largely disordered Ta3Ba on amorphous Al2O3 by ML-r²SCAN (remark: a learned potential made the glass) → unrelaxed work of separation 3.1 J/m²
a-ZrO2 with a largely disordered La3Co overlayer by ML-r²SCAN (remark: a learned potential made the glass) → unrelaxed work of separation 4.1 J/m²
a-HfO2 with a largely disordered LaRe overlayer by ML-r²SCAN (remark: a learned potential made the glass) → unrelaxed work of separation 3.5 J/m²
a-HfO2 with a crystalline Ta3NbN4 overlayer by ML-r²SCAN (remark: a learned potential made the glass) → unrelaxed work of separation 1.4 J/m²
a-HfO2 with a Ta3Tc overlayer by ML-r²SCAN (remark: a learned potential made the glass) → unrelaxed work of separation 3.3 J/m²
largely disordered Zn3Nb on amorphous Al2O3 by ML-r²SCAN (remark: a learned potential made the glass) → unrelaxed work of separation 1.8 J/m²
a-HfO2 with a Sr3Au overlayer, with 4.5 interfacial O atoms per nm² by ML-r²SCAN (remark: a learned potential made the glass) → unrelaxed work of separation 2.8 J/m²
a-HfSiO4 with an Au3Cu overlayer by ML-r²SCAN (remark: a learned potential made the glass) → unrelaxed work of separation 0.4 J/m²